Output of a DFT surrogate (not first-principles results).

According to ML-r2SCAN, the praseodymium silver indium germanide Pr₂Ag₃In₄Ge (P-4m2) has a cohesive energy of 3.4 eV/atom.
According to ML-r2SCAN, the Ca-Al-Cr compound Ca₂Al₃Cr (Imm2) has a cohesive energy of 3.3 eV/atom.
According to ML-r2SCAN+rVV10, ordered Hg₂YTe₃I₀.₅Br₀.₅ (Cm) has a cohesive energy of 2.9 eV/atom.
At the ML-r2SCAN level, the tantalum tungsten germanide Ta₃W₄Ge (P4/mmm) shows a cohesive energy of 7.5 eV/atom.
At the ML-r2SCAN+rVV10 level, Cd₂Ge₆Te₂As₄Se₉ (R-3m) shows a cohesive energy of 3.2 eV/atom.
At the ML-r2SCAN level, Ca2RhCr (Amm2) shows a cohesive energy of 3.5 eV/atom.
At the ML-r2SCAN level, the La-Ni-Bi compound LaNiBi (F-43m) shows a cohesive energy of 4.3 eV/atom.
At the ML-r2SCAN+rVV10 level, the strontium rhodium gallium silicide Sr₂Rh₂GaSi (P4mm) shows a cohesive energy of 4.6 eV/atom.
According to ML-r2SCAN, the Hf-Mo-Ir compound Hf₂MoIr (Fm-3m) has a cohesive energy of 7.0 eV/atom.
At the ML-r2SCAN level, Sc4Zr5C3N6 (C2/m) shows a cohesive energy of 7.1 eV/atom.
According to ML-r2SCAN, the La-Hf-Ti-Nb compound La₃Hf₂TiNb₆ (Immm) has a cohesive energy of 5.5 eV/atom.
At the ML-r2SCAN level, HfNb5Mo4 (P4/mmm) shows a cohesive energy of 6.2 eV/atom.
At the ML-r2SCAN level, Li3La2ScSe6 (C2/m) shows a cohesive energy of 4.6 eV/atom.
According to ML-r2SCAN, Ba2Be(HVO4)2(H2VO4)2 (P21/c) has a cohesive energy of 5.3 eV/atom.
According to ML-r2SCAN, the Sr-Ca-Bi compound Sr₄Ca₃Bi₂ (C2/m) has a cohesive energy of 2.5 eV/atom.
According to ML-r2SCAN, the Nb-Ru-Zn compound Nb₄Ru₃Zn (Pmmm) has a cohesive energy of 6.0 eV/atom.
According to ML-r2SCAN, ordered CaIn₁.₅Al₀.₅ (P6₃/mmc) has a cohesive energy of 2.9 eV/atom.
At the ML-r2SCAN level, the Ba-Au-Sn-Al compound Ba₂Au₆SnAl (C2/m) shows a cohesive energy of 3.7 eV/atom.
According to ML-r2SCAN, La3Ni2Cu2 (C2/m) has a cohesive energy of 4.3 eV/atom.
According to ML-r2SCAN+rVV10, the copper telluride Cu₅Te₃ (I4/mcm) has a cohesive energy of 3.5 eV/atom.
At the ML-r2SCAN level, the nickel scandium oxide Ni₂Sc₂O₃ (Pm) shows a cohesive energy of 6.1 eV/atom.
At the ML-r2SCAN level, the Mg-Nb-Ti compound MgNbTi₂ (P4mm) shows a cohesive energy of 4.3 eV/atom.
According to ML-r2SCAN+rVV10, the Fe-Ta compound Fe₇Ta (I4/mmm) has a cohesive energy of 5.4 eV/atom.
At the ML-r2SCAN level, the barium silicide Ba₃Si₅ (P-62m) shows a cohesive energy of 4.1 eV/atom.
At the ML-r2SCAN level, the iridium ruthenium silicide Ir₃Ru₂Si₃ (P6₃/mcm) shows a cohesive energy of 6.5 eV/atom.
At the ML-r2SCAN+rVV10 level, the barium indium chloride Ba₂In₂Cl₇ (P-1) shows a cohesive energy of 3.8 eV/atom.
At the ML-r2SCAN+rVV10 level, GaRb₄SbCl₁₂ (P4/mmm) shows a cohesive energy of 3.1 eV/atom.
At the ML-r2SCAN level, Ti₃AlGeSiSe₃ (Pmn2₁) shows a cohesive energy of 4.7 eV/atom.
According to ML-r2SCAN, Y6CoN (Pmc21) has a cohesive energy of 4.7 eV/atom.
According to ML-r2SCAN, the Ti-Zn-Ga compound TiZnGa₂ (Cmcm) has a cohesive energy of 3.3 eV/atom.
According to ML-r2SCAN+rVV10, the bismuth cobalt hafnium sulfide Bi₂CoHfS₆ (Pmn2₁) has a cohesive energy of 4.4 eV/atom.
According to ML-r2SCAN, the titanium silicide Ti₄Si₇ (C222) has a cohesive energy of 5.2 eV/atom.